Machine-learning estimates, not calculations

When Li(110) on NiSi2(110) (fluorite structure) is calculated with ML-r2SCAN+rVV10 (remark: this method has passed no lab check, and failed one on pairs that react), the work of separation (WoS) is 2.03 J/m^2. We ran ML-r2SCAN+rVV10 on MgGa2O4 (001) covered by Sr (001) (remark: this method failed a lab check: a work of adhesion's change between two substrates) and found that its work of separation (WoS) is 1.18 J/m^2. We ran ML-r2SCAN+rVV10 on tetragonal CoSn2 (110) deposited on monoclinic Al2O3 (100) (remark: this method failed a lab check: work of separation) and found that its work of interfacial separation is 0.43 J/m^2. When RuB2 (110) covered by Os (0001) is calculated with ML-r2SCAN+rVV10 (remark: this method has passed no lab check, and failed one on pairs that react), the work of separation (WoS) is 4.47 J/m^2. We ran ML-r2SCAN+rVV10 on bcc W (111) deposited on orthorhombic CoGe2 (111) and found that its work of interfacial separation is 3.93 J/m^2. When HfSiO4 (100) covered by Zr (0001) is calculated with ML-r2SCAN+rVV10 (remark: this method failed a lab check: a work of adhesion's change between two substrates), the work of separation (WoS) is 1.73 J/m^2. We ran ML-r2SCAN+rVV10 on Pm-3n Nb3Pt(110) on Im-3m Fe(110) and found that its work of interfacial separation is 4.91 J/m^2. We ran ML-r2SCAN+rVV10 on F-43m GaSb(110) on F-43m InAs(110) and found that its work of interfacial separation is 1.4 J/m^2.